Learned estimates of DFT results for known or invented materials

compound, space group, case, theory, work function [eV]
As2SnYb, "I41/amd, tetragonal", (105) slab, ML-r2SCAN+rVV10, 4.3
Ir5Pb3Zn, "P63/mcm, hexagonal", (0001) slab, ML-r²SCAN, 4.3